Sc$_{2}$InGe (space group R$\bar{3}$m, No. 166); ML-DFT-r2SCAN; resistivity at 300 K: 34.6 μΩ cm
carbon(110) [Fd$\bar{3}$m]/molybdenum trioxide (100) [Pnma] heterostructure, fit 2; ML-r2SCAN+rVV10 with HSE06 band edges; valence offset (film less substrate): 1.38 eV
LiAu$_{3}$O$_{4}$ (space group Pm$\bar{3}$n, No. 223); ML-DFT-r2SCAN; bulk modulus: 144 GPa
(01$\bar{1}$8)-oriented Rh$_{3}$Co$_{3}$Si$_{2}$ surface (space group R3m, No. 160); ML-DFT-r2SCAN; adsorption energy of H by r2SCAN: -0.71 eV
TlAlO3 (space group Pnma); ML-DFT-r2SCAN; electronic permittivity by r2SCAN: 5.37
RaHfF$_{6}$ (space group R$\bar{3}$m, No. 166); ML-DFT-r2SCAN; hole mass: 3.5 m_e
Ti$_{3}$Mo/zirconia interface; ML-DFT-r2SCAN (remark: a learned potential made the glass; this method failed a lab check); effective work function: 3.77 eV
amorphous Si51H15C25N9 at 2.329 g/cm³; ML-r2SCAN+rVV10 (remark: a learned potential made the glass); formation energy: 0.01 eV/atom
NiMoO4 (space group Cmmm); ML-r2SCAN+U and HSE06; static dielectric constant: 30.5
titanium containing dissolved iridium at 650 kelvin; ML-DFT-r2SCAN; free energy of segregation to grain boundaries: -0.53 eV
indium phosphide (110) contacted by LaPt$_{5}$; ML-DFT-r2SCAN; interface energy: 0.17 J/m²
AlAs$_{0.5625}$Sb$_{0.4375}$/In$_{0.5}$Al$_{0.5}$As interface (substrate: Zn$_{0.375}$Cd$_{0.625}$Se(001)); ML-HSE06 with spin–orbit coupling (remark: this method failed a lab check); electron barrier from the first layer into the second: -0.36 eV
amorphous Ta73Ti18W5Bi4 oxide; ML-r2SCAN+rVV10 (remark: a learned potential made the glass); formation energy: -2.99 eV/atom
Sr2Sb2O7 (space group C2/m), (110) surface; an ML model of the study of adsorption in HSE06 (starting from r2SCAN's structures); adsorption energy of H by HSE06: 0.12 eV
Ni$_{37}$Os$_{2}$O$_{40}$ (space group P1, No. 1); ML-DFT-HSE06; electronic permittivity: 5.34
Ge$_6$La$_4$Tc$_8$W$_2$Zn (space group C2/m); ML-DFT-r2SCAN; shear modulus: 56 GPa
Ti$_{8}$ZnBi$_{2}$ (space group C2/m, No. 12); ML-DFT-r2SCAN; formation energy: -0.13 eV per atom
Na$_{2}$Ga$_{7}$Ge (space group P$\bar{4}$m2, No. 115), Ge–Na antisite pair, charge: 0; ML-DFT-r2SCAN; energy to exchange two nearby atoms: 1.27 eV
HfNbNi$_{6}$ (space group R3, No. 146); ML-DFT-r2SCAN; plasma frequency: 2.83 eV
a-(Al$_{2}$O$_{3}$)$_{0.274}$(SiO$_{2}$)$_{0.548}$(SrO)$_{0.178}$; ML-DFT-r2SCAN (remark: a learned potential made the glass); formation energy: -3.09 eV/atom
In$_{0.8125}$Ga$_{0.1875}$As$_{0.3125}$P$_{0.6875}$/In$_{0.9375}$Ga$_{0.0625}$As$_{0.5}$P$_{0.5}$ interface (substrate: GaAs(001)); ML-HSE06 with spin–orbit coupling (remark: this method failed a lab check); electron barrier from the first layer into the second: -0.14 eV
amorphous SiO2/HfO2 with an oxide layer of 75% W and 25% P; ML-DFT-r2SCAN (remark: a learned potential made the glass; this method failed a lab check; the HfO2 is largely crystalline); threshold shift: -0.269 V
face-centered cubic Au, isolated Ni solute atom; ML-DFT-r2SCAN; heat of solution from its element: 0.54 eV
a-Zr$_{57}$K$_{25}$Se$_{18}$ (at.%); ML-r2SCAN with HSE06's shift (remark: a learned potential made the glass; this method failed a lab check); predicted Tauc gap: 2.19 eV
1L-Bi$_{2}$Se$_{3}$ contacted by iridium(111); ML-r2SCAN+rVV10; unrelaxed work of separation: 1.30 J/m²
La8Cu2Zn (space group C2/m); ML-DFT-r2SCAN; predicted band gap: 0.00 eV
CsLaMo$_{2}$O$_{8}$ (space group P$\bar{3}$m1, No. 164), Cs–La antisite pair, charge: 0; ML-DFT-r2SCAN; energy to exchange two nearby atoms: 2.75 eV
Th$_{4}$Zr$_{6}$Fe$_{6}$Si$_{9}$ (space group Pbcm, No. 57); ML-r2SCAN+rVV10; predicted band gap: 0.00 eV
Nb$_{4}$V$_{8}$Si$_{3}$C$_{6}$ (space group I4/mcm, No. 140); ML-DFT-r2SCAN; shear modulus: 155 GPa
amorphous Cu56Al44 oxide; ML-r2SCAN+rVV10 (remark: a learned potential made the glass); Young's modulus: 106 GPa
Sr$_{2}$Ta$_{6}$O$_{15}$(TeO$_{3}$)$_{2}$ (space group C2/m, No. 12), strontium interstitial migration, ion charge: 2, path: the easiest; ML-HSE06 on a learned potential's paths; migration barrier: 4.04 eV
(111)-oriented YCrB$_{4}$ surface (space group Pbam, No. 55); an ML model of the study of adsorption in HSE06 (starting from r2SCAN's structures); adsorption energy of O by HSE06: -2.04 eV